formula; space group; theory; electron density of states mass [m_e]
As1 Gd3 Ge2 O12 Zn2; Cmcm; ML-r2SCAN+U; 1.07
Fr2MgS2; Ibam; ML-r2SCAN+rVV10; 0.262
Ag4 Na4 S6 Si1; Pna2₁; ML-r2SCAN; 0.29
Cl10 Hf1 Mo3; C2/m; ML-r2SCAN+rVV10; 11.5
Cr2 Cu3 H2 O10; P2₁/c; ML-r2SCAN; 8.2
As2 Ca2 Zn1; Cmc2₁; ML-r2SCAN+rVV10; 0.50
Cd1 Mg1 Mn1 S3; P3m1; ML-r2SCAN+rVV10; 0.36
F6 Rh1 Sn1; P1̄; ML-r2SCAN; 3.0
Cl1 O1 Rb3; Pnma; ML-r2SCAN+rVV10; 0.40
C₃₈H₃₀Cl₂O₂P₂Ru; P1̄; ML-r2SCAN+rVV10; 8.5
Ag1 As10; P1̄; ML-r2SCAN+rVV10; 0.96
Sr(BF4)(PF6); P-62m; ML-r2SCAN; 0.66
Ag2 Ir1 P2 Se6; C2/c; ML-r2SCAN+rVV10; 1.54
Mg1 Mn1 O8 S2; P3̄m1; ML-r2SCAN+U; 1.01
Li1 O4 V1 Zn1; R3̄; ML-r2SCAN+U; 11.4
H2 O6 Zn5; P3̄m1; ML-r2SCAN+rVV10; 0.32
Co1 La4 Mo1 O13 Sb1; C2; ML-r2SCAN+U; 10.8
Au2 O3 Si1; Cc; ML-r2SCAN+rVV10; 1.27
O8 Pt1 S2 Zn1; C2/m; ML-r2SCAN; 5.1
Mg3PI2Br; Pm; ML-r2SCAN+rVV10; 0.34
Al1 Br4 K1; P2/c; ML-r2SCAN+rVV10; 0.37
Ra1 S3 Te1; P2₁/m; ML-r2SCAN; 1.06
C₁₆H₁₈Cl₂N₂OMg; P1̄; ML-r2SCAN+rVV10; 7.1
S2 Se2 Si1 Tl4; C2/c; ML-r2SCAN+rVV10; 0.72
Mn1 S4 Th1; C2/m; ML-r2SCAN+rVV10; 2.13
Ba2 Bi2 Ca1; Ibam; ML-r2SCAN+rVV10; 0.37
Si₃H₁₄C₁₄Se₁₂S₂; Pc; ML-r2SCAN+rVV10; 3.4
Br4 Hg1 K1 Rb1; P2₁/m; ML-r2SCAN+rVV10; 0.50
Cd1 F4 In2; I4/mmm; ML-r2SCAN+rVV10; 0.95
Hf1 Mg9 O24 Sn1 W3 Zr1; P1̄; ML-r2SCAN+rVV10; 4.2
Br13 Cl2 Cu3 Na12 Se6; P2; ML-r2SCAN+rVV10; 1.49
F2 H2 O1; C2/m; ML-r2SCAN; 2.09